At the ML-r2SCAN+rVV10 level, TlInTe$_{2}$ (space group No. 140) (temperature: 300) shows an isotopically pure average lattice thermal conductivity at 300 K (r2SCAN, BTE) of 0.57 W m⁻¹ K⁻¹.
According to ML-DFT (r2SCAN), Ru$_{2}$O(AsO$_{4}$)$_{2}$ (space group No. 215) (evaluated at temperature T = 300 K) has a κ$_{lat}$ without phonon-isotope scattering of 5.9 W m⁻¹ K⁻¹.
At the ML-r2SCAN+rVV10 level, Cs$_{3}$ScPu$_{2}$Te$_{6}$ (space group No. 216) (evaluated at temperature T = 300 K) shows a κ$_{lat}$ without phonon-isotope scattering of 1.02 W m⁻¹ K⁻¹.
At the ML-DFT (r2SCAN) level, Mn9Ga8S20 (space group P3m1) (at 300 K) shows a κ$_{lat}$ without phonon-isotope scattering of 6.5 W m⁻¹ K⁻¹.
At the ML-DFT (r2SCAN) level, Lu$_{2}$GeO$_{5}$ (space group No. 15) (evaluated at temperature T = 300 K) shows a κ$_{lat}$ without phonon-isotope scattering of 2.92 W m⁻¹ K⁻¹.
At the ML-r2SCAN+rVV10 level, PdCl$_{2}$ (space group No. 14) (evaluated at temperature T = 300 K) shows a κ$_{lat}$ without phonon-isotope scattering of 5.0 W m⁻¹ K⁻¹.
At the ML-DFT (r2SCAN) level, K3La2Sc4USe12 (space group P-1, No. 2) (temp. 300 K) shows a κ$_{lat}$ without phonon-isotope scattering of 1.51 W m⁻¹ K⁻¹.
According to ML-DFT (r2SCAN), Sc2CuO4 (space group Cmce) (at 300 K) has a κ$_{lat}$ without phonon-isotope scattering of 9.5 W m⁻¹ K⁻¹.